Surrogate-model predictions

orthorhombic Pt$_3$Ge$_2$ (101) on trigonal Pr$_2$O$_3$ (0001) was studied in ML-estimated r²SCAN+rVV10 (remark: this method failed a lab check: work of separation), where its work of separation per unit area equals 1.3 J/m².

TaN (10$\bar{1}$0) [P$\bar{6}$m2] on bcc Cs (111) was studied in ML-estimated r²SCAN+rVV10, where its work of separation per unit area equals 0.9 J/m².

Within ML-estimated r²SCAN+rVV10, BaSO$_4$ (100) covered by Pd (001) (remark: this method failed a lab check: a work of adhesion's change between two substrates) is found to have an interface separation energy of 0.63 J/m².

Within ML-estimated r²SCAN+rVV10, P42/mnm MgH2(110) on Fmmm Cs2P3(111) is found to have a work of separation per unit area of 0.4 J/m².

a film of tetragonal Cu2ZnGeS4 (110) on cubic BN (110) was studied in ML-estimated r²SCAN+rVV10, where its work of separation per unit area equals 0.64 J/m².

L10 MnPt (001) on cubic LaPd$_3$ (110) was studied in ML-estimated r²SCAN+rVV10, where its work of separation per unit area equals 3.47 J/m².

Within ML-estimated r²SCAN+rVV10, Im-3m Mo(110) on P-6m2 MoP(10-11) is found to have a work of separation per unit area of 4.75 J/m².

hexagonal SrPd$_5$ (10$\bar{1}$0) on cubic RbF (100) was studied in ML-estimated r²SCAN+rVV10 (remark: this method failed a lab check: work of separation), where its work of separation per unit area equals 0.46 J/m².

Within ML-estimated r²SCAN+rVV10, fcc Pt (110) on trigonal Ni$_2$In$_3$ (0001) is found to have a work of separation per unit area of 3.99 J/m².

Within ML-estimated r²SCAN+rVV10, Mo$_2$N (001) covered by Al (111) (remark: this method has passed no lab check, and failed one on pairs that react) is found to have an interface separation energy of 2.92 J/m².

Within ML-estimated r²SCAN+rVV10, cubic YMg (100) on hexagonal NbN (10$\bar{1}$1) is found to have a work of separation per unit area of 3.3 J/m².

P42/mnm RuO2(110) on Pmmn Ag3Sn(001) was studied in ML-estimated r²SCAN+rVV10, where its work of separation per unit area equals 1.49 J/m².

monoclinic TiO (201) on tetragonal WSi$_2$ (110) was studied in ML-estimated r²SCAN+rVV10, where its work of separation per unit area equals 2.8 J/m².

R-3c Al6Ge5(10-11) on Pnma SrZnO2(100) was studied in ML-estimated r²SCAN+rVV10, where its work of separation per unit area equals 1.19 J/m².

cubic AuZn (100) on TiO$_2$ (101) [I4$_1$/amd] was studied in ML-estimated r²SCAN+rVV10 (remark: this method failed a lab check: work of separation), where its work of separation per unit area equals 1 J/m².

Within ML-estimated r²SCAN+rVV10, Sc(0001) on WSi2(001) (molybdenum disilicide structure) (remark: this method has passed no lab check, and failed one on pairs that react) is found to have an interface separation energy of 3.97 J/m².

Within ML-estimated r²SCAN+rVV10, orthorhombic BaSiO$_3$ (001) on tetragonal InPS$_4$ (100) is found to have a work of separation per unit area of 0.3 J/m².

half-Heusler HoNiSb (110) on cubic Rb$_2$Te (110) was studied in ML-estimated r²SCAN+rVV10, where its work of separation per unit area equals 0.84 J/m².

Within ML-estimated r²SCAN+rVV10, Cmce KO(110) on Fm-3m Na2O(110) is found to have a work of separation per unit area of 0.55 J/m².

Within ML-estimated r²SCAN+rVV10, cubic Mo$_3$Ge (100) on tetragonal Mo$_5$Ge$_3$ (100) is found to have a work of separation per unit area of 3.46 J/m².

CsCl-type PrHg (110) on cubic Ag$_2$O (110) was studied in ML-estimated r²SCAN+rVV10 (remark: this method failed a lab check: work of separation), where its work of separation per unit area equals 3.84 J/m².

Within ML-estimated r²SCAN+rVV10, Pm-3m SrTl(100) on P-3m1 Ag2F(01-11) is found to have a work of separation per unit area of 2.72 J/m².

Within ML-estimated r²SCAN+rVV10, Fd-3m ScNi2(111) on Fd-3m LaMg2(111) is found to have a work of separation per unit area of 3 J/m².

orthorhombic CaAg (001) on rhombohedral NiS (02$\bar{2}$1) was studied in ML-estimated r²SCAN+rVV10, where its work of separation per unit area equals 2.23 J/m².

trigonal CaMg$_2$As$_2$ (10$\bar{1}$1) on rhombohedral TlSbTe$_2$ (0001) was studied in ML-estimated r²SCAN+rVV10, where its work of separation per unit area equals 0.4 J/m².

P-3m1 Nd2O2Se(0001) on P63/mmc K3Sb(10-10) was studied in ML-estimated r²SCAN+rVV10, where its work of separation per unit area equals 0.35 J/m².

bcc Li (110) on 1:2 ordered perovskite Ba$_3$MgNb$_2$O$_9$ (11$\bar{2}$0) was studied in ML-estimated r²SCAN+rVV10 (remark: this method failed a lab check: work of separation), where its work of separation per unit area equals 1.36 J/m².

hexagonal TaB$_2$ (0001) on B2 HoMg (110) was studied in ML-estimated r²SCAN+rVV10, where its work of separation per unit area equals 3.82 J/m².

P63/mmc Ti2AlC(0001) on P21/c LaVO4(010) was studied in ML-estimated r²SCAN+rVV10 (remark: this method failed a lab check: work of separation), where its work of separation per unit area equals 2.64 J/m².

cubic LaSe (100) on tetragonal WB (112) was studied in ML-estimated r²SCAN+rVV10, where its work of separation per unit area equals 2.17 J/m².

Within ML-estimated r²SCAN+rVV10, trigonal ZrSe$_2$ (0001) on rhombohedral MoS$_2$ (0001) is found to have a work of separation per unit area of 0.29 J/m².

Within ML-estimated r²SCAN+rVV10, hexagonal Ti (0001) on orthorhombic Ca$_2$Si (011) (remark: this method failed a lab check: work of separation) is found to have a work of separation per unit area of 1.97 J/m².